Properties predicted by machine learning for known or invented materials:

Compound	Symmetry	Theory	Result
trigonal TaAl₂Se₄	No. 164	ML-r²SCAN+rVV10, from the Fermi surface	mean plasma frequency 2.1 eV
tetragonal Ti₃P (100)	No. 82	ML-r²SCAN	work function 3.5 eV